Q: What does an ML model of the study of a defect (r2SCAN+rVV10, against HSE06's band edges) give for N on Te's site in GaAl2Te3 in C2/m (remark: further charges may be stable)?
A: The defect formation energy at mid-gap under the most favorable growth conditions is 2.26 eV.

Task: estimate the ML-r2SCAN+rVV10 with HSE06 band edges result for a substitutional silicon impurity at the phosphorus site in CaP$_2$Sr in P$\bar{6}$2m, #189 (at the chemical potential limit most favorable to the defect) (remark: further charges may be stable).
Answer: formation energy with the Fermi level at midgap 2.32 eV

Task: estimate the ML-r2SCAN with HSE06 band edges result for a native sulfur interstitial in ISTb in P4/nmm, #129 (at the chemical potential limit most favorable to the defect) (remark: further charges may be stable).
Answer: formation energy with the Fermi level at midgap 1.75 eV

Q: What does ML-r2SCAN with HSE06 band edges give for interstitial O in CdZn3O4 in Cm (in the growth that favours it most) (remark: further charges may be stable)?
A: The formation energy with the Fermi level at midgap is 2.65 eV.